Surrogate-model predictions

crystal & system & theory & remark & donor level (0/+1) above E$_v$ [eV] \\
\hline
low quartz (silicon(IV) oxide) & Cu$_{i}$-B$_{Si}$ & ML-estimated HSE & shallow levels aren't counted & 2.74 \\